compound & space group & method & wavelength (dip in reflectance) [nm] \\
\hline
ScAg4Zn8 & Pmm2 & ML-r2SCAN & 462 \\